Rough figures, taken from calculations and perturbed at random

When a nearest-neighbor pair of a Li_Ga substitution and In in place of one Ga atom in β-Ga2O3 is calculated with approximate HSE06 (remark: the host may rearrange around In_Ga–Li_Ga(+1)), the binding energy (positive if they attract) (In_Ga(0) + Li_Ga(+1) → In_Ga–Li_Ga(+1)) is -0.54 eV.